These calculated values have been blurred a little, so none is exact

zinc-blende InP, Ga on P's site / approximate HSE06 / transition level for 0/-1 relative to the VBM 0.86 eV
c-In2O3, N on O's site next to Sn on In's site / approximate HSE06 / ε(+1/0) referenced to the valence band edge 1.41 eV
beta-Ga2O3, Ca on Ga's site next to F on O's site / approximate HSE06 / transition level above valence band (+1/0) 0.59 eV
orthorhombic Si2N2O, 1NN complex of a vacancy left by a missing N atom with the F-on-O substitution / approximate HSE06 (remark: F_O–v_N can rearrange into a lower defect; at or just beyond a band edge in HSE06) / thermodynamic charge transition level (-2/-3) from the valence band 6.35 eV
α-Al2O3, Zr substituting for Al next to Cl substituting for O / approximate HSE06 / +1/0 ionization level above the VBM 6.7 eV
silicon, nearest-neighbor pair of P on the Si site and an As atom occupying a Si site / approximate HSE06 / transition level above valence band (+2/+1) 0.23 eV
beta-Si3N4 (space group P63/m), missing silicon atom / approximate HSE06 (remark: v_Si can rearrange into a lower defect) / energy of the 0/-1 transition above the valence band top 1.26 eV
wurtzite GaN, O_N-V_Ga complex / approximate HSE06 / +1/0 level relative to the VBM 0.66 eV
m-HfO2, Zr on Hf's site next to interstitial Li / approximate HSE06 (remark: some electrons of Zr_Hf–Li_i(0) may be the host's own) / transition level above valence band (+1/0) 4.54 eV
cubic Y2O3 (space group Ia-3), Al replacing an Y atom next to a H atom at an interstitial site / approximate HSE06 / (+1/-1) level measured from the valence band maximum 3.83 eV
wurtzite ZnO (space group P63mc), silicon replacing a zinc atom paired with tin at a zinc site / approximate HSE06 (remark: Si_Zn–Sn_Zn(+4) may not be converged) / location of ε(+4/+2) above the valence band edge 1.41 eV
α-quartz GeO2, nearest-neighbor pair of Y substituting for Ge and Si in place of one Ge atom / approximate HSE06 (remark: Si_Ge–Y_Ge can rearrange into a lower defect; the host may rearrange around Si_Ge–Y_Ge(+1); the host may rearrange around Si_Ge–Y_Ge(+2)) / +2/+1 thermodynamic level (from VBM) -0.06 eV
tetragonal rutile SnO2, C_O substitution / approximate HSE06 (remark: C_O(+6) may not be converged; C_O(+4) may not be converged; the host may rearrange around C_O(+4); the host may rearrange around C_O(+6)) / E(+6/+4) − E_VBM 1.04 eV
bulk 2H-MoS2, V_Mo vacancy paired with a vacant Mo site / approximate HSE06 (remark: v_Mo–v_Mo(-1) can rearrange into a lower defect; v_Mo–v_Mo can rearrange into a lower defect; the host may rearrange around v_Mo–v_Mo(-1)) / 0/-1 ionization level above the VBM 0.46 eV
rock-salt MgO, Ti replacing a Mg atom paired with an O vacancy / approximate HSE06 / 0/-1 level relative to the VBM 5.76 eV
hexagonal La2O3, N on the O sublattice paired with the Ge-on-La substitution at nearest-neighbour distance / approximate HSE06 / ε(+2/0) − E_V 2.1 eV